Estimates, from a fitted model

Columns: ML-estimated band gap E_g [eV]; ML-estimated electronic dielectric constant; ML-estimated Young's modulus [GPa]; ML-estimated modulus of rigidity [GPa]
Pd2NiHf3La2O12 = 1.76 5.1 189 73
AlGa3C3 = 1.92 7.9 239 100
RbBa2Sb5O15 = 3.49 3.34 124 48
Ba0.01Mg0.99Sc2Se4 = 2.25 6.1 59 22
In3AsSe3 [Cm, monoclinic] = 1.22 7.6 41.0 16
Rh3ErSe6 = 0.56 16.3 118 46
Na2In2SnS6 = 2.65 4.58 29.8 11
Cs2Gd2As2Se9 = 1.67 6.2 26.6 11
Co2Mn3O6 = 1.81 5.4 150 57
PdNa2Se2 = 1.25 6.6 34.3 13
Ca0.95Zn0.05Mg2AlN3 = 3.52 4.55 181 73
Ba2Pr0.3In0.7NbO6 = 3.67 4.56 190 75
CdCs4I6 [P4/mnc, tetragonal] = 4.17 3.13 13.2 5.1
InPtSe = 0.68 18.2 115 44
KY0.8La0.2Se2 = 3.12 4.95 59 24
Co5Nd3O12 = 1.23 5.5 193 74
Hg2.9Cd0.1AsSe4Br = 2.10 7.7 32.9 13
Bi3.56La0.44Ti3O12 = 3.57 6.2 132 52
NdAl3Se4.8S1.2 = 2.39 6.0 57 23
Al2HgTe4 = 1.79 8.2 44.9 18
RuSO = 1.48 10.9 324 130
Y3NdCs4Te8 = 2.23 5.8 40.3 16
BaCS0.3O2.7 [Pnma, orthorhombic] = 4.54 2.94 52 21
CsTi0.83W1.17O6 [Fd-3m, cubic] = 3.22 4.11 129 49
FeO2C2S2 = 2.77 4.23 36.1 14
Mg3CeP3 = 0.89 8.9 95 38
Fe2GeO5 [P-1] = 2.30 4.76 186 69
Rb2ZrBr5.24Cl0.76 = 3.31 3.19 19.2 7.7
K3Nb3Ge0.6Ir1.4O13 = 2.35 4.12 101 39
Ta2MgEu3O9 = 2.15 4.58 199 79
Pb2MoNd4O11 = 2.79 4.75 112 43
InGa(RbTe2)2 = 1.68 6.1 26.8 11